Surrogate-model predictions for possibly hypothetical materials:

crystal  symmetry  method  remark  maximum zone-center phonon frequency (no LO-TO splitting) [1/cm]
VYSrTe4  P-3m1, no. 164  ML-r2SCAN+U  without LO-TO splitting  208
Zr5Fr10Te6Se9  Cmcm, no. 63  ML-r2SCAN+rVV10  without LO-TO splitting  284
NaPrO3  R-3c, no. 167  ML-r²SCAN  without LO-TO splitting  823
NiZn2O4  I4/mmm, no. 139  ML-r2SCAN+U  without LO-TO splitting  672
Tl4RbCs3O8  P321, no. 150  ML-r²SCAN  without LO-TO splitting  562
Al3AsSe3  R3m  ML-r2SCAN+rVV10  without LO-TO splitting  424
Ba2YGaO5  P21/c  ML-r²SCAN  without LO-TO splitting  721
TaSe3  C2/m, no. 12  ML-r2SCAN+rVV10  without LO-TO splitting  278
PdMgTeO6  P312, no. 149  ML-r²SCAN  without LO-TO splitting  686
VNb2O6  C2/m, no. 12  ML-r2SCAN+U  without LO-TO splitting  835
NiInV3AsS6O6  C2/c, no. 15  ML-r2SCAN+U  without LO-TO splitting  768
PtGeO4  C2/m, no. 12  ML-r2SCAN+rVV10  without LO-TO splitting  674
CrCuSr2O6  C2/m, no. 12  ML-r2SCAN+U  without LO-TO splitting  773
YCl3  P2_1/m, no. 11  ML-r²SCAN  without LO-TO splitting  294
Ag2CsPSe4  P-1, no. 2  ML-r2SCAN+rVV10  without LO-TO splitting  434
V2Sr3O6  P-1, no. 2  ML-r2SCAN+U  without LO-TO splitting  650
La2MgTiO6  P21/c  ML-PBEsol+U  without LO-TO splitting  701
Cs2BrNO6  Pc  ML-r²SCAN  without LO-TO splitting  1197
GaNaBr4  P2_12_12_1, no. 19  ML-r2SCAN+rVV10  without LO-TO splitting  281
W3Mo8Al3Sr11Ba3O42  P6_3/mmc, no. 194  ML-r2SCAN+U  without LO-TO splitting  881
Sr3Sc2MoO9  P63/mmc  ML-r2SCAN+U  without LO-TO splitting  875
CaBa2F6  C2, no. 5  ML-r²SCAN  without LO-TO splitting  379
Sr2CaO3  C2/c  ML-r²SCAN  without LO-TO splitting  480
ZnCu3O4  P-1, no. 2  ML-r²SCAN  without LO-TO splitting  593